Calculated results with some random noise added

Ru migration by the interstitial mechanism in SiGe (F-43m) (ordered zinc-blende, charge 0, unpaired electrons: 2) was studied in approximate HSE06 hybrid DFT (remark: The search reached its limit of time before it had tried every likely hop, so a lower path is likelier than usual), where its three-dimensional migration energy equals 1.03 eV.
Within approximate HSE06 hybrid DFT, a defect pair of a substitutional N impurity at the C site and a H interstitial defect in 4H-SiC is found to have a transition level ε(0/+2) measured down from the CBM of 1.78 eV.
A defect pair of a substitutional C impurity at the Al site and a substitutional C impurity at the O site in alpha-Al₂O₃ (R3̄c) was studied in approximate HSE06 hybrid DFT (remark: a level of C_Al–C_O may be missing), where its binding energy of the complex for EF at midgap (positive means attraction) equals 4.64 eV.
Within approximate HSE06 hybrid DFT, C on O's site next to C on O's site in monoclinic HfO2 (P21/c) (remark: C_O–C_O(+4) has rearranged away from the named sites; a level of C_O–C_O may be missing) is found to have a binding energy of the complex for (C_O–C_O)⁺⁴ formed from C_O⁺¹ + C_O⁺³ (positive means attraction) of 4.35 eV.
A defect pair of a substitutional S impurity at the N site and a substitutional S impurity at the N site in wurtzite AlN was studied in approximate HSE06 hybrid DFT, where its transition level ε(0/+1) measured from the VBM equals 5.22 eV.
Within approximate HSE06 hybrid DFT, Ag migration by the interstitial mechanism in BN (P63/mmc) (hexagonal, charge +1) is found to have an energy barrier for migration within the (0 0 1) plane of 0.32 eV.
Br interstitial migration in rutile GeO₂ (P4₂/mnm) (singly negative) was studied in approximate r2SCAN meta-GGA, where its three-dimensional migration energy equals 0.84 eV.
Within approximate HSE06 hybrid DFT, Cr interstitial migration in β-Ga₂O₃ (C2/m) (triply positive, unpaired electrons: 3) (remark: In r2SCAN a form with the displaced host atom further from the guest, or the host further rearranged, lies up to 0.3 eV below the lowest compact form; By the program's test, r2SCAN's top is a crossing of two electronic states, and not a smooth saddle) is found to have a barrier to migration in the [0 0 1] direction of 1.9 eV.
Within approximate HSE06 hybrid DFT, a defect pair of a Te substitutional and a Te substitutional in c-Si is found to have a transition level ε(0/+1) measured from the VBM of 1.25 eV.
Within approximate HSE06 hybrid DFT, a defect pair of a substitutional N impurity at the P site and a Ga-site vacancy in 3C-GaP (remark: N_P–v_Ga can rearrange into a lower defect; v_Ga can rearrange into a lower defect) is found to have a binding energy of the complex for (N_P–V_Ga)⁻¹ formed from N_P⁰ + V_Ga⁻¹ (positive means attraction) of 0.18 eV.
P interstitial migration in bulk 2H-WSe₂ (P6₃/mmc) (singly positive) was studied in approximate r2SCAN meta-GGA (remark: r2SCAN's barrier changed by +0.12 eV from the smaller supercell to the larger, so it may not be converged in the cell's size; At the lowest form or the saddle a carrier is only weakly bound, and spreads over much of the supercell), where its energy barrier for migration within the (0 0 1) plane equals 1.5 eV.
A vacancy of O next to a vacancy of O in cubic Y2O3 (Ia-3) was studied in approximate HSE06 hybrid DFT, where its binding energy of the complex for neutral pair from neutral constituents (positive means attraction) equals 0.41 eV.
Within approximate HSE06 hybrid DFT, a defect pair of a substitutional Sn impurity at the Ga site and a N-site vacancy in wurtzite GaN (P6₃mc) is found to have a transition level ε(0/+1) measured from the VBM of 2.73 eV.
Within approximate HSE06 hybrid DFT, F on O's site next to Sc on Hf's site in HfZrO4 (Pc) (an ordered alloy) is found to have a binding energy of the complex for (F_O–Sc_Hf)⁻² formed from F_O⁻¹ + Sc_Hf⁻¹ (positive means attraction) of 0.45 eV.
A defect pair of a substitutional C impurity at the P site and a substitutional Zn impurity at the In site in zinc-blende InP was studied in approximate HSE06 hybrid DFT, where its binding energy of the complex for neutral pair from neutral constituents (positive means attraction) equals -0.29 eV.
Hf on In's site next to a vacancy of O in bixbyite In2O3 (Ia-3) was studied in approximate HSE06 hybrid DFT, where its binding energy of the complex for EF at midgap (positive means attraction) equals -1.26 eV.
Within approximate HSE06 hybrid DFT, a defect pair of a substitutional Mo impurity at the W site and a substitutional N impurity at the S site in 2H-WS₂ (P6₃/mmc) is found to have a binding energy of the complex for (Mo_W–N_S)⁻¹ formed from Mo_W⁰ + N_S⁻¹ (positive means attraction) of -0.1 eV.
Within approximate HSE06 hybrid DFT, a defect pair of a substitutional Al impurity at the Si site and an O-site vacancy in zircon (ZrSiO₄) is found to have a binding energy of the complex for (Al_Si–V_O)⁰ formed from Al_Si⁻¹ + V_O⁺¹ (positive means attraction) of 0.93 eV.
Within approximate HSE06 hybrid DFT, a defect pair of a substitutional Cu impurity at the Zn site and a Zn-site vacancy in wurtzite ZnO (P6₃mc) is found to have a binding energy of the complex for EF at the CBM (positive means attraction) of 0.52 eV.
Within approximate r2SCAN meta-GGA, diffusion of the Ru_W-V_W complex in bcc W (Im3̄m) is found to have a three-dimensional migration energy of 1.85 eV.
Within approximate HSE06 hybrid DFT, a defect pair of a substitutional Ca impurity at the Zr site and a substitutional Nb impurity at the Zr site in m-ZrO₂ is found to have a transition level ε(-2/-1) measured down from the CBM of 0.69 eV.
Within approximate HSE06 hybrid DFT, a defect pair of a substitutional Nb impurity at the Mo site and a Mo-site vacancy in 2H-MoS₂ (P6₃/mmc) is found to have a binding energy of the complex for neutral pair from neutral constituents (positive means attraction) of 0.68 eV.
A defect pair of a substitutional S impurity at the O site and an O-site vacancy in α-quartz SiO₂ was studied in approximate HSE06 hybrid DFT, where its transition level ε(-1/0) measured from the VBM equals 7.81 eV.
A defect pair of a substitutional Al impurity at the Si site and a substitutional B impurity at the Si site in zircon-type HfSiO₄ was studied in approximate HSE06 hybrid DFT (remark: Al_Si–B_Si can rearrange into a lower defect), where its binding energy of the complex for (Al_Si–B_Si)⁻¹ formed from Al_Si⁻¹ + B_Si⁰ (positive means attraction) equals -0.26 eV.
A defect pair of a C substitutional and a Ge vacancy in Ge-I was studied in approximate HSE06 hybrid DFT, where its transition level ε(-2/-1) measured from the VBM equals 0.42 eV.
A Ga-site vacancy in cubic GaSb was studied in approximate HSE06 hybrid DFT, where its transition level ε(-2/-1) measured from the VBM equals -0.09 eV.
Al on Zn's site next to Al on Zn's site in ZnTe (F-43m) was studied in approximate HSE06 hybrid DFT, where its binding energy of the complex for (Al_Zn–Al_Zn)⁰ formed from Al_Zn⁺¹ + Al_Zn⁺¹ + 2 e⁻ (positive means attraction) equals 1.08 eV.
Within approximate HSE06 hybrid DFT, a vacancy of O next to a vacancy of O in cubic Sc2O3 (Ia-3) is found to have a binding energy of the complex for (V_O–V_O)⁺⁴ formed from V_O⁺² + V_O⁺² (positive means attraction) of -0.52 eV.